Compound  Space group  System  Method  Remark  Result
Cs2HgPb  Cmcm, No. 63  at T = 300 K  ML-r2SCAN meta-GGA  -  median mean free path (MFP) of heat-conducting phonons 8.7 nm
ZnScGaZrN4  Pc, No. 7  -  ML-r2SCAN shifted to the HSE06 gap  -  ν_d 19.5
HfPd2Ag  P4/mmm, No. 123  -  ML-r2SCAN meta-GGA  -  longitudinal wave velocity 4.29 km s⁻¹
GeAsSe3  P21/m, No. 11  -  ML-r2SCAN+rVV10  -  interband ε_2 at 1.5 eV 10.0
Ni8BC5  R-3m, No. 166  -  ML-r2SCAN meta-GGA  -  R at the reflectance dip 40.5 %
ZrTi15Al9Pd3  Cm, No. 8  -  ML-r2SCAN meta-GGA  -  DOS at E_F 0.655 per eV per atom
Rb6Ba2Se5  C2/m, No. 12  -  ML-r2SCAN shifted to the HSE06 gap  -  direct absorption edge (α = 10 μm⁻¹) 3.66 eV
NiAsSe4  P2/m, No. 10  -  ML-r2SCAN+rVV10  -  DOS at E_F 0.403 per eV per atom
Sm2Mn7Si8O26  Cm, No. 8  -  ML-r2SCAN+U  -  vibrational free energy F_vib at T = 50 K 82.6 meV/atom
Co3RhAl4  P4/mmm, No. 123  -  ML-r2SCAN meta-GGA  -  rms band velocity at the Fermi level 5.47 ×10⁵ m/s
WS2(0001) grown on Ga2AsP(112) [zincblende (110)]  -  -  ML-r2SCAN+rVV10  -  shortest nearest-neighbour distance across the interface 3.35 Å
melt-quenched amorphous (In2O3)0.459(SnO2)0.496(Al2O3)0.045  -  -  ML-r2SCAN+rVV10  a learned potential made the glass  avg. bond length 2.111 Å
Zr2NiCu3In2  P3m1, No. 156  -  ML-r2SCAN meta-GGA  probably metallic, and in good metals electrons carry most of the heat  κ_min 0.89 W/m·K
K4SbAsF14  P21  -  ML-r2SCAN meta-GGA  -  band strength A of the most intense IR absorption 412 km/mol
Rb2Mn2Br3Cl3  P1  -  ML-r2SCAN+U+rVV10  -  separation between the lowest conduction band and the next one of the same spin 0.06 eV
Mn2SeBr2  R-3m, No. 166  -  ML-r2SCAN+rVV10  -  net spin moment 0.000 μ_B/atom